| compound | method | remark | result |
|---|---|---|---|
| hexagonal Cr$_2$AlC(0001)/Ruddlesden-Popper Ba$_2$ZrS$_4$(101) Schottky contact, lattice match 2 | ML-r2SCAN+rVV10 with HSE06 band edges | this method failed a lab check | n-type Schottky barrier -0.7 eV |
| amorphous Si76Lu16Co5Ti3 oxide | ML-r2SCAN | a learned potential made the glass | static relative permittivity ε$_r$ 5.7 |